Output of a DFT surrogate for possibly hypothetical materials (not calculations):

ML-r2SCAN+U run on RbCON4H(1-10) (P-1), from the bulk band edges finished: ionization energy = 5.51 eV
ML-r2SCAN+rVV10 run on molybdenum diselenide monolayer/zirconium silicon selenide finished: unrelaxed work of separation = 0.29 J/m²
ML-r2SCAN+rVV10 with HSE06 band edges run on cubic molybdenum(110)/tetragonal copper gallium diselenide (110) contact (remark: this method failed a lab check) finished: electron barrier = 0.17 eV
ML-r2SCAN run on Ce2Re3Si5 (P4/mnc) finished: plasma frequency = 1.41 eV
ML-r2SCAN run on TlC4N4H2 (R-3) finished: predicted band gap = 3.77 eV
ML-r2SCAN with HSE06 band edges run on Au2Ga on Si(001), with segregated Se (remark: this method failed a lab check) finished: electron barrier = 0.44 eV
ML-r2SCAN run on CdS4Tb2(311) (Fd-3m) finished: surface energy = 0.76 J/m²
ML-r2SCAN run on amorphous HfO2-P2O5 (25 mol% P2O5, balance HfO2) (remark: a learned potential made the glass) finished: static dielectric constant = 10.4
ML-r2SCAN run on ClFeLa2O4 (P4/mmm), neutral iron vacancy, Fe-rich finished: formation energy = 5.77 eV
ML-r2SCAN run on VY gate electrode on a-HfO2 (remark: a learned potential made the glass; this method failed a lab check) finished: effective work function = 3.29 eV
ML-r2SCAN run on Na2O2Zn (P2_1/c) finished: electron effective mass = 0.35 electron masses
ML-r2SCAN+U run on CrMn2O6Ta(100) (P2_1/c), from the bulk band edges finished: ionization energy = 5.35 eV
ML-r2SCAN+rVV10 run on Ti2N2BrCl (Pmm2), (112) surface, from the bulk band edges finished: ionization energy = 6.41 eV
ML-r2SCAN+rVV10 run on CoBe2Si2 (P-3m1) finished: formation energy = -0.08 eV per atom
ML-r2SCAN run on Au4Ge3Pt (I4/mmm) finished: phonon-limited resistivity at 300 K = 24.2 μΩ cm
ML-r2SCAN run on Co2Rh4Se15Si3 (Pbam) finished: electronic permittivity by r2SCAN = 14.2
ML-r2SCAN+rVV10 run on amorphous Al54K22Ba16Ti8 oxynitride with 44% N (remark: a learned potential made the glass) finished: formation energy = -2.16 eV/atom
ML-r2SCAN run on RhRu gate electrode on a-Al2O3 (remark: a learned potential made the glass; this method failed a lab check) finished: effective work function = 4.61 eV
ML-r2SCAN run on Ti2Pd on c-BN(110) finished: interface energy = 2.31 J/m²
ML-r2SCAN run on CoLa2Si6Sn15Y12 (P3) finished: shear modulus = 43.0 GPa
ML-r2SCAN run on Mn (P4_132), dilute Y impurity finished: heat of solution from its element = 0.99 eV
ML-r2SCAN with HSE06 band edges run on SiGe(100) covered by Zr3Ir (remark: this method failed a lab check) finished: electron barrier = 0.41 eV
ML-HSE06 with spin-orbit coupling where it matters, averaged at 300 K, over all directions run on CdCu2GeS3Te (Cm) finished: mean hole mass in HSE06 = 0.66 mₑ
ML-r2SCAN run on MoO4Si (P2/c) finished: formation energy = -2.44 eV per atom